* Ruddlesden-Popper Sr4Ru3O10 (space group I4/mmm, No. 139): ML-r2SCAN elastic modulus c12 90 GPa
* NaSc6Cl13 (space group P-1): ML-r2SCAN+U+rVV10 shifted to the HSE06 gap Abbe coefficient 8.0